Surrogate-model predictions

We ran ML-predicted r2SCAN+rVV10 on Cmcm CrB(021) on Pbcn FeAl3Si2(100) and found that its W_sep is 4.44 J/m^2. We ran ML-predicted r2SCAN+rVV10 on rhombohedral KErTe2(10-14) on orthorhombic Ca3SiO(100) and found that its W_sep is 0.81 J/m^2. When calcium(001) on cubic perovskite-type strontium molybdate(IV) (110) is calculated with ML-predicted r2SCAN+rVV10 (remark: this method has passed no lab check, and failed one on pairs that react), the W_sep is 1.68 J/m^2. We ran ML-predicted r2SCAN+rVV10 on cubic iridium(110) on cubic strontium titanate (100) (remark: this method failed a lab check: work of separation) and found that its W_sep is 1.98 J/m^2. We ran ML-predicted r2SCAN+rVV10 on cubic tantalum(110) on rhombohedral alumina(11-23) (remark: this method failed a lab check: work of separation) and found that its W_sep is 2.12 J/m^2. When cubic yttrium dihydride (111) on monoclinic Pt6Si5(001) is calculated with ML-predicted r2SCAN+rVV10, the W_sep is 2.86 J/m^2. We ran ML-predicted r2SCAN+rVV10 on hexagonal terbium(0001) on cubic beryllium carbide (111) (remark: this method failed a lab check: work of separation) and found that its W_sep is 1.88 J/m^2. When Pnma IrGe(101) on C2/m Ni3Sn4(20-1) is calculated with ML-predicted r2SCAN+rVV10, the W_sep is 2.32 J/m^2. When orthorhombic cobalt monoboride (110) on cubic scandium trialuminide (111) is calculated with ML-predicted r2SCAN+rVV10, the W_sep is 3.62 J/m^2. When cubic Cu3Au(110) on cubic copper(111) is calculated with ML-predicted r2SCAN+rVV10, the W_sep is 2.98 J/m^2. When hexagonal SrCuAs(10-10) on rhombohedral NaRhO2(10-14) is calculated with ML-predicted r2SCAN+rVV10, the W_sep is 0.79 J/m^2. When Pnma Pd3B(001) on Ia-3 Pr2O3(110) is calculated with ML-predicted r2SCAN+rVV10 (remark: this method failed a lab check: work of separation), the W_sep is 1.61 J/m^2.